Estimated by a model fitted to DFT

## SiGe (space group F-43m), diffusion of interstitial Ni, ordered zinc-blende, q=+1
estimated DFT-r2SCAN results
migration barrier: 0.31 eV

## lanthanum aluminate (LaAlO₃) (space group R-3c), diffusion of interstitial N, rhombohedral, q=+5
ML-DFT-HSE06 results
migration barrier: 2.14 eV

## TiO2 (space group P42/mnm), H migration by the interstitial mechanism, rutile, charge -1
estimated DFT-r2SCAN results
migration barrier: 0.85 eV

## cadmium telluride (CdTe), diffusion of interstitial Ru, q=+1
surrogate DFT-r2SCAN results
migration barrier: 0.62 eV